Estimated by a model fitted to DFT

Compound, Functional, Remark, Work of separation W_sep [J/m2]
α-W(100) grown on TcP3(100), surrogate r2SCAN+rVV10, this method failed a lab check: work of separation, 4.33
Imm2 Cu2SnTe3(010) on P21/c Co2Al9(101), surrogate r2SCAN+rVV10, -, 1.59
molybdenum dioxide (100) (tugarinovite structure)–Cu3Au(111) interface, surrogate r2SCAN+rVV10, "this method has passed no lab check, and failed one on pairs that react", 1.65
trimolybdenum silicide (110) grown on orthorhombic strontium zirconate (001), surrogate r2SCAN+rVV10, this method failed a lab check: work of separation, 2.07